Output of a DFT surrogate for materials that may not exist

We ran ML-HSE06 hybrid DFT on a vacancy on the oxygen sublattice (VO) in Ca2Y2Sc2TiSiO12 (P-3m1) (remark: further charges may be stable) and found that its (0/-1) thermodynamic transition level above the valence band edge is 4.28 eV.
When NbTcB2 (Amm2) is calculated with ML-r2SCAN meta-GGA, the compression modulus is 302 GPa.
We ran ML-r2SCAN meta-GGA on a (2-1-16)-oriented BiNi2TaO6 surface (R3) and found that its γ_surf is 1.01 J m-2.
We ran ML-r2SCAN meta-GGA on a LaSn3 contact to c-BN (110) and found that its γ_int is 2.92 J m-2.